# Approximate values from a learned model for known or invented materials (not calculations)

1. CsLiAg2TeS3 (space group P4/nmm): ML-DFT (r2SCAN) average lattice thermal conductivity κL at 300 K without isotope scattering (Boltzmann transport equation, r2SCAN) 0.53 W/(m K)
2. Na2Sb2HTe2O12F (space group Imm2), at 300 K: ML-DFT (r2SCAN) phonon thermal conductivity of the isotopically pure crystal 2.69 W/(m K)
3. lithium magnesium hydride (Li2MgH4) (space group Pbam, No. 55): ML-r2SCAN+rVV10 average lattice thermal conductivity κL at 300 K without isotope scattering (Boltzmann transport equation, r2SCAN) 7.4 W/(m K)
4. Li2GeN2 (space group P21/c, No. 14), at 300 K: ML-DFT (r2SCAN) phonon thermal conductivity of the isotopically pure crystal 8.4 W/(m K)
5. Fr7BiSb8O25 (space group Pmmm), at 300 K: ML-DFT (r2SCAN) phonon thermal conductivity of the isotopically pure crystal 1.93 W/(m K)
6. silver cadmium aluminum sulfide (AgCdAlS3) (space group Cm, No. 8): ML-DFT (r2SCAN) average lattice thermal conductivity κL at 300 K without isotope scattering (Boltzmann transport equation, r2SCAN) 1.69 W/(m K)
7. NaLa2GaS5 (space group Cmc21): ML-DFT (r2SCAN) average lattice thermal conductivity κL at 300 K without isotope scattering (Boltzmann transport equation, r2SCAN) 1.75 W/(m K)
8. Cs2InAsTe (space group Ima2), at 300 K: ML-r2SCAN+rVV10 phonon thermal conductivity of the isotopically pure crystal 0.53 W/(m K)
9. silver zinc indium telluride (AgZn2InTe4) (space group I-42m, No. 121): ML-r2SCAN+rVV10 average lattice thermal conductivity κL at 300 K without isotope scattering (Boltzmann transport equation, r2SCAN) 3.7 W/(m K)
10. Sr5V3O12Cl (space group P212121, No. 19), at 300 K: ML-DFT (r2SCAN) phonon thermal conductivity of the isotopically pure crystal 1.01 W/(m K)
11. MgPd3O7 (space group R-3), temperature: 300: ML-DFT (r2SCAN) average lattice thermal conductivity κL at 300 K without isotope scattering (Boltzmann transport equation, r2SCAN) 51 W/(m K)
12. cesium lutetium tungsten oxide (CsLuW2O8) (space group P-3m1, No. 164), temperature: 300: ML-DFT (r2SCAN) average lattice thermal conductivity κL at 300 K without isotope scattering (Boltzmann transport equation, r2SCAN) 1.14 W/(m K)
13. GaB7N8 (space group Cm, No. 8), at 300 K: ML-DFT (r2SCAN) phonon thermal conductivity of the isotopically pure crystal 115 W/(m K)
14. Ba3YCoO6 (space group R-3c), at 300 K: ML-r2SCAN+U phonon thermal conductivity of the isotopically pure crystal 6.8 W/(m K)
15. beryllium aluminum telluride (BeAl2Te4) (space group I-42m, No. 121), at 300 K: ML-r2SCAN+rVV10 phonon thermal conductivity of the isotopically pure crystal 12.2 W/(m K)
16. magnesium zinc cobalt fluoride (Mg2Zn3CoF12) (space group P-1, No. 2), at 300 K: ML-r2SCAN+U phonon thermal conductivity of the isotopically pure crystal 5.2 W/(m K)